Machine-learning estimates, not calculations

surrogate r²SCAN+rVV10 gives a cubic Xe(110)/orthorhombic BaZnOS(110) stack a work of separation of 0.2 J/m².